Surrogate-model predictions

At the ML-predicted r2SCAN+rVV10 level, Im-3m Ta(100) on Cmcm CaPtO3(001) (remark: this method failed a lab check: work of separation) shows a work of separation of 4.81 J/m2.
At the ML-predicted r2SCAN+rVV10 level, Nb(110) on InTaO4(−111) (wolframite structure) (remark: this method failed a lab check: a work of adhesion's change between two substrates) shows a work of separation of 2.59 J/m2.
At the ML-predicted r2SCAN+rVV10 level, TiSe2(0001) (P-3m1)/XeF2(101) (I4/mmm) (remark: this method failed a lab check: work of separation) shows a work of separation of 0.16 J/m2.
According to ML-predicted r2SCAN+rVV10, MoC(10-10) (P-6m2)/AgInSe2(110) (I-42d) (remark: this method failed a lab check: work of separation) has a work of separation of 1.25 J/m2.
At the ML-predicted r2SCAN+rVV10 level, YGa2(10-11) (P6/mmm)/Li2O(111) (Fm-3m) (remark: this method failed a lab check: work of separation) shows a work of separation of 0.68 J/m2.
According to ML-predicted r2SCAN+rVV10, Rh2P(111) (Fm-3m)/Ca3SnO(110) (Pm-3m) (remark: this method failed a lab check: work of separation) has a work of separation of 1.67 J/m2.
At the ML-predicted r2SCAN+rVV10 level, P63/mmc Tc(0001) on P63/mmc Be(10-11) shows a work of separation of 4.52 J/m2.
According to ML-predicted r2SCAN+rVV10, GeSe(100) (Pnma)/La2O3(0001) (P-3m1) has a work of separation of 0.53 J/m2.
At the ML-predicted r2SCAN+rVV10 level, a CuZn(110) coating on PbF2(110) (remark: this method failed a lab check: a work of adhesion's change between two substrates) shows a work of separation of 0.46 J/m2.
According to ML-predicted r2SCAN+rVV10, Cmcm BaPd(010) on P6/mmm LaZn5(0001) has a work of separation of 1.59 J/m2.
According to ML-predicted r2SCAN+rVV10, Pnnm Pd2B(010) on R-3m KLaTe2(10-14) (remark: this method failed a lab check: work of separation) has a work of separation of 1.37 J/m2.
According to ML-predicted r2SCAN+rVV10, InS(010) (Pnnm)/TlBiS2(10-14) (R-3m) has a work of separation of 1.11 J/m2.
At the ML-predicted r2SCAN+rVV10 level, Nb2B3(010) (Cmcm)/TiB2(10-11) (P6/mmm) shows a work of separation of 4 J/m2.
At the ML-predicted r2SCAN+rVV10 level, Cu(100) (Fm-3m)/KLaO2(10-14) (R-3m) (remark: this method failed a lab check: work of separation) shows a work of separation of 0.75 J/m2.
At the ML-predicted r2SCAN+rVV10 level, Hf3Al3C5(0001) (P63/mmc)/MgGeN2(010) (Pna21) (remark: this method failed a lab check: work of separation) shows a work of separation of 2.82 J/m2.
According to ML-predicted r2SCAN+rVV10, a Ca(111) coating on Pd2Si(11−21) (remark: this method has passed no lab check, and failed one on pairs that react) has a work of separation of 2.39 J/m2.
According to ML-predicted r2SCAN+rVV10, Ti2O(01-11) (P-3m1)/NaLuS2(10-14) (R-3m) (remark: this method failed a lab check: work of separation) has a work of separation of 1.07 J/m2.
According to ML-predicted r2SCAN+rVV10, PrPt2(110) (Fd-3m)/NbGa3(001) (I4/mmm) has a work of separation of 3.09 J/m2.
At the ML-predicted r2SCAN+rVV10 level, Rh2P(100) (Fm-3m)/HfRu(111) (Pm-3m) shows a work of separation of 4.83 J/m2.
According to ML-predicted r2SCAN+rVV10, ScTe(10-13) (P63/mmc)/Ge(111) (Fd-3m) (remark: this method failed a lab check: work of separation) has a work of separation of 1.93 J/m2.
At the ML-predicted r2SCAN+rVV10 level, PrH2(111) (Fm-3m)/BaPdS2(010) (Cmcm) (remark: this method failed a lab check: work of separation) shows a work of separation of 0.97 J/m2.
At the ML-predicted r2SCAN+rVV10 level, V2AlC(0001) (P63/mmc)/Ca2Al2O5(010) (Ima2) (remark: this method failed a lab check: work of separation) shows a work of separation of 2.4 J/m2.
At the ML-predicted r2SCAN+rVV10 level, In(001) (I4/mmm)/Au(110) (Fm-3m) shows a work of separation of 2.14 J/m2.
At the ML-predicted r2SCAN+rVV10 level, a TiAl(101) coating on CaWO4(112) (remark: this method failed a lab check: a work of adhesion's change between two substrates) shows a work of separation of 1.46 J/m2.